Mn2 Si1 Te4 in Pnma, no. 62 by ML-r2SCAN => formation energy per atom -0.37 eV/atom